Estimated by a model fitted to DFT

w-AlN, Na-O pair (Na_i–O_N) | ML-predicted HSE06 (remark: shallow levels aren't counted) | (0/+2) CTL above the VBM: 4.11 eV
m-HfO2, Mn-La pair (Mn_i–La_Hf) | surrogate HSE06 | binding energy (positive if bound) for La_Hf′ + Mn_i′ → (La_Hf–Mn_i)′′: 0.09 eV
SnO2 [P42/mnm, #136], Fe_i migration, rutile, net charge +4 | surrogate HSE06 | migration barrier: 1.36 eV
wurtzite GaN [P63mc, #186], vacancy-Na pair (V_Ga–Na_Ga) | ML-estimated HSE06 (remark: shallow levels aren't counted) | (−1/0) CTL above the VBM: 1.35 eV